Sc18Ge3Rh3SO42 (P1)
functional: ML-r2SCAN, of the electrons alone, at long wavelengths
birefringence: 0.241

K2PtO2 (I4/mmm)
functional: ML-r2SCAN and r2SCAN+rVV10
birefringence: 0.439

AgSc2O7 (P-1)
functional: ML-hybrid DFT (HSE06)
birefringence: 0.501

Zn2MgF6 (Pnnm)
functional: ML-hybrid DFT (HSE06)
birefringence: 0.019

La2Be6Zn3Mo5N18 (Cc)
functional: ML-hybrid DFT (HSE06)
birefringence: 0.115

CaLaGaB2O7 (Cmm2)
functional: ML-DFT (r2SCAN)
birefringence: 0.032

calcium arsenate (P-3m1)
functional: ML-r2SCAN, of the electrons alone, at long wavelengths
birefringence: 0.023

Y3ONS2 (C2/m)
functional: ML-DFT (r2SCAN)
birefringence: 0.056

CoSb2Se2O4F12 (P-1)
functional: ML-r2SCAN+U+rVV10 and HSE06
birefringence: 0.097

LiNbUO6 (P-421m)
functional: ML-hybrid DFT (HSE06)
birefringence: 0.129

CdTe4 (P3121)
functional: ML-hybrid DFT (HSE06)
birefringence: 0.676

indium phosphate (Cmmm)
functional: ML-hybrid DFT (HSE06)
birefringence: 0.096

BaCr2S4 (Pmmn)
functional: ML-hybrid DFT (HSE06)
birefringence: 0.348

Al2TbN3 (Cmc21)
functional: ML-hybrid DFT (HSE06)
birefringence: 0.049

ZrW2O8 (Pm)
functional: ML-hybrid DFT (HSE06)
birefringence: 0.084

Ca2NbNiO6 (I4/m)
functional: ML-hybrid DFT (HSE06)
birefringence: 0.194

FrCdCl3 (Pnma)
functional: ML-r2SCAN and r2SCAN+rVV10
birefringence: 0.020

K3SeO4 (Fmm2)
functional: ML-hybrid DFT (HSE06)
birefringence: 0.019

CrSr(SO4)2 (R-3)
functional: ML-r2SCAN+U and HSE06
birefringence: 0.017

Co3OF5 (C2/m)
functional: ML-hybrid DFT (HSE06)
birefringence: 0.258

MnSO4·4H2O (P21/c)
functional: ML-hybrid DFT (HSE06)
birefringence: 0.023

RaTi3PtF16 (P1)
functional: ML-PBEsol+U
birefringence: 0.064

Na3Al3Te2O12 (Ia-3d)
functional: ML-hybrid DFT (HSE06)
birefringence: 0.000

Nb2AlO6 (P2/c)
functional: ML-r2SCAN+U and PBEsol+U
birefringence: 0.561

NiAs2F8 (P21/m)
functional: ML-r2SCAN+U+rVV10 and HSE06
birefringence: 0.064

cesium selenide (Fm-3m)
functional: ML-r2SCAN and r2SCAN+rVV10
birefringence: 0.000

Ca3Al3TaSi2O14 (P321)
functional: ML-DFT (r2SCAN)
birefringence: 0.037

La2NBr3 (Ibam)
functional: ML-hybrid DFT (HSE06)
birefringence: 0.074

Cs2MnS2 (Immm)
functional: ML-r2SCAN and r2SCAN+rVV10
birefringence: 0.190

MgPPtNO6 (C2/c)
functional: ML-PBEsol+U
birefringence: 0.373

Ba2Ta2O7 (Fd-3m)
functional: ML-r2SCAN, of the electrons alone, at long wavelengths
birefringence: 0.000

SrCdS2 (Pnma)
functional: ML-r2SCANh, of the electrons alone, at long wavelengths
birefringence: 0.067